# Approximate values from a learned model for real and hypothetical materials

ML-HSE06 hybrid DFT gives the (10-10) surface of Ca2AgAsSe (P-6m2) (from the bulk band edges) a valence band maximum below the vacuum level of 3.67 eV.
ML-r²SCAN+rVV10 with HSE06 band edges gives a film of rhombohedral SrCN2(01-12) on trigonal Te(10-10) a barrier height for holes going from SrCN2 to Te of -0.93 eV.
ML-r2SCAN meta-GGA gives GaHfBOx glass (Ga:Hf:B = 55:30:15) (remark: a learned potential made the glass) a static k value of 12.4.
ML-r2SCAN meta-GGA predicts that ScCl3 (Ia-3d) has an electron effective mass m* of 2.54 mₑ.
ML-r²SCAN+rVV10 with HSE06 band edges predicts that a film of tetragonal CuGaSe2(101) on monoclinic AlNbO4(20-1), fit 3 has a barrier height for holes going from CuGaSe2 to AlNbO4 of 1.99 eV.
ML-r²SCAN+rVV10 with HSE06 band edges predicts that cubic MgS(100) covered by hexagonal ZrB2(10-11) (remark: this method failed a lab check) has an n-type SBH of 1.16 eV.
ML-r2SCAN meta-GGA predicts that Si-Sc-Y-O-N glass (cation ratio Si:Sc:Y = 42:33:25, N/(N+O) = 0.22) (remark: a learned potential made the glass) has a ΔEf of -2.95 eV/atom.
ML-HSE06 hybrid DFT gives the point defect C_{Se} in Rb3GePSe7 (P-1) (remark: further charges may be stable) a (+/0) defect level above the top of the valence band of 0.86 eV.